Neural-network predictions for materials that may not exist (not calculations).

ML-r2SCAN+U predicts that monoclinic YGa2Co2Bi6S2O22 [C2/c, no. 15] has a lead of parallel spins over the best other order of -2 meV per magnetic atom. ML-r²SCAN predicts that monoclinic Cd15ReO8Ti8 [C2, no. 5] has a lead of parallel spins over the best other order of 0 meV per magnetic atom. ML-r²SCAN gives NiPdSi [P1] a lead of parallel spins over the best other order of 0 meV per magnetic atom. ML-r2SCAN+U predicts that triclinic Sr2Fe2CoPbO7 [P-1, no. 2] has a lead of parallel spins over the best other order of -137 meV per magnetic atom. ML-r²SCAN gives tetragonal Rb2VF6 [I4/mmm, no. 139] a lead of parallel spins over the best other order of -2 meV per magnetic atom. ML-r2SCAN+U+rVV10 predicts that K3VCl6 [P-31c] has a lead of parallel spins over the best other order of 1 meV per magnetic atom. ML-r2SCAN+U predicts that monoclinic Cu2Zn3NiAs4O16 [C2/m, no. 12] has a lead of parallel spins over the best other order of -5 meV per magnetic atom. ML-r²SCAN predicts that Cd3MnS4 [I-42m] has a lead of parallel spins over the best other order of -6 meV per magnetic atom.